ML-r2SCAN gives Ba3CaSb8O24 [P21/c] an effective mass of holes of 8 m_0.
ML-HSE06 with spin-orbit coupling where it matters, averaged at 300 K, over all directions predicts that RbAlO2 [Pmn21] (carriers: holes) has a ⟨m_h*⟩ (HSE06) of 2.8 m_0.
ML-r2SCAN+rVV10 predicts that Ca4NCl5 [C2/m] has an effective mass of holes of 5 m_0.
ML-r2SCAN+U gives CrSnO4 [P21/c] an effective mass of holes of 2.5 m_0.
ML-r2SCAN+rVV10 gives C13H8CuN7S [P21/m] an effective mass of holes of 4 m_0.
ML-r2SCAN predicts that Ca3Ti2O7 [Pbcn] has an effective mass of holes of 5 m_0.
ML-r2SCAN+rVV10 predicts that Fr6Cs2H4Se3SBr4 [P21/c] has an effective mass of holes of 9 m_0.
ML-r2SCAN+rVV10 predicts that RbAgGeS3 [Pmmn] has an effective mass of holes of 1.3 m_0.
ML-r2SCAN gives CsSm2MgZr3F21 [Cmcm] an effective mass of holes of 18 m_0.
ML-r2SCAN gives Ba5In2Se8 [Fmm2] an effective mass of holes of 1.9 m_0.
ML-r2SCAN predicts that CsLiSO4 (cesium lithium sulfate) [P31c] has an effective mass of holes of 7 m_0.
ML-r2SCAN gives Cs2ThSb2N6O21 [P-1] an effective mass of holes of 18 m_0.
ML-r2SCAN gives ScNbO4 (scandium niobate) [C2/m] an effective mass of holes of 5 m_0.
ML-r2SCAN gives AlVO4 (aluminum vanadate) [P3121] an effective mass of holes of 7 m_0.
ML-r2SCAN+rVV10 predicts that Rb14SrCaSb2Te6 [P1] has an effective mass of holes of 8 m_0.
ML-r2SCAN gives SrPbW2O8 [I-4] an effective mass of holes of 2.2 m_0.
ML-r2SCAN predicts that Np2Nb3Cd3O9F9 [R3] has an effective mass of holes of 46 m_0.
ML-r2SCAN gives Co2HfSnO6 [P-1] an effective mass of holes of 9 m_0.
ML-r2SCAN+rVV10 predicts that CaSb3O4Br3 [I4mm] has an effective mass of holes of 0.8 m_0.
ML-r2SCAN+rVV10 predicts that Rb2MgAt4 [I4/mmm] has an effective mass of holes of 1.3 m_0.
ML-r2SCAN+rVV10 gives RbLiThCl6 [P-31c] an effective mass of holes of 15 m_0.
ML-r2SCAN predicts that Li2(NH3)H2 [Cm] has an effective mass of holes of 2.0 m_0.
ML-r2SCAN+rVV10 gives C8H16HgMnN12S8 [I-4] an effective mass of holes of 17 m_0.
ML-r2SCAN gives Sr4HgF10 [Pnma] an effective mass of holes of 10 m_0.
ML-r2SCAN predicts that K2RuTe3O12 [R-3m] has an effective mass of holes of 6 m_0.
ML-r2SCAN predicts that CdNiIO6 [P-31c] has an effective mass of holes of 5 m_0.
ML-r2SCAN gives Ca16Nb7BiPb8O48 [C2/m] an effective mass of holes of 2.6 m_0.
ML-r2SCAN+U predicts that Sc3GaO5F3 [P3] has an effective mass of holes of 7 m_0.
ML-r2SCAN predicts that KNOF4 [P21/c] has an effective mass of holes of 29 m_0.
ML-r2SCAN predicts that Rb4As2O5S2 [C2/m] has an effective mass of holes of 9 m_0.
ML-r2SCAN+rVV10 gives CsRbSr2H2Br8 [P1] an effective mass of holes of 6 m_0.
ML-r2SCAN+rVV10 gives Li2BaBr4 [Pmm2] an effective mass of holes of 1.8 m_0.